Learned estimates of DFT results for real and hypothetical materials (not simulated directly):

Within ML-r2SCAN, ZrSiSbSe glass (atomic ratio Zr:Si:Sb:Se = 23:6:32:39) (remark: a learned potential made the glass) is found to have a static relative permittivity of 25.0. Within ML-r2SCAN, Ta$_{13.4}$Ti$_{12.4}$Hf$_{5.3}$O$_{68.9}$ glass (remark: a learned potential made the glass) is found to have a static relative permittivity of 22.1. Al$_{25.2}$In$_{7.4}$Hf$_{3.9}$Sn$_{2.3}$O$_{61.2}$ glass was studied in ML-r2SCAN (remark: a learned potential made the glass), where its static relative permittivity equals 11.4. AlCN glass (atomic ratio Al:C:N = 45:32:23, density 1.937 g/cm³) was studied in ML-r2SCAN (remark: a learned potential made the glass), where its static relative permittivity equals 9.6. Within ML-r2SCAN, Ti$_{12.9}$La$_{12.2}$Ta$_{8.8}$O$_{66.1}$ glass (remark: a learned potential made the glass) is found to have a static relative permittivity of 23.8. Mg$_{27.9}$B$_{10.2}$Si$_{6.2}$O$_{55.7}$ glass was studied in ML-r2SCAN (remark: a learned potential made the glass), where its static relative permittivity equals 7.9. Sc$_{15.9}$Pb$_{14.6}$Al$_{7.3}$Bi$_{5.2}$O$_{57.1}$ glass was studied in ML-r2SCAN (remark: a learned potential made the glass), where its static relative permittivity equals 19.1. Within ML-r2SCAN, Hf$_{31.7}$Al$_{3.9}$O$_{54.7}$N$_{9.7}$ glass (remark: a learned potential made the glass) is found to have a static relative permittivity of 19.9.